# Approximate values from a learned model for known or invented materials (not simulated directly)

With ML-HSE06, we obtain for Mg2PbF6 (P-31m) an estimated band gap of 6.56 eV.

Calculations on one ruthenium and one lanthanum atom with their lattice sites swapped in La5Ru2 (C2/c, monoclinic) (charge: 0) with ML-r2SCAN yield an energy to exchange two nearby atoms of 3.95 eV.

Calculations on a (11-20)-oriented GdHfB4 surface (P6/mmm, hexagonal) with ML-r2SCAN yield a work function of 3.44 eV.

With ML-r2SCAN, we obtain for Co3Be3SiB2 (Amm2, orthorhombic) an estimated band gap of 0.00 eV.

Calculations on dilute-limit Hf incorporation in carbon (P6_3/mmc, hexagonal) with ML-r2SCAN+rVV10 yield a heat of solution from its element of 5.04 eV.

With ML-r2SCAN, we obtain for amorphous Al0.56Si0.37Y0.07O1.685 (remark: a learned potential made the glass) an estimated gap with tail states of 4.47 eV.

With ML-r2SCAN, we obtain for Ba6CuON (P4_2nm, tetragonal) a shear modulus of 8.7 GPa.

Calculations on NaFeMoSe4 (Pnma, orthorhombic) with ML-r2SCAN+U and HSE06 yield an electronic permittivity of 9.2.

With ML-HSE06, we obtain for YCu2Se3 (C2/m, monoclinic) an estimated band gap of 0.00 eV.

Calculations on Rb2LiPS4 (Fddd, orthorhombic) with ML-r2SCAN+rVV10 yield a mean electron effective mass of 0.98 m_e.

With ML-r2SCAN+U, we obtain for Ba9Mn7P3O25 (C2) a shear modulus of 40.8 GPa.

With ML-r2SCAN+rVV10, we obtain for the ε-TaN-type TaN(11−20)/Pd(001) interface (remark: this method failed a lab check) a work of separation of 2.69 J/m².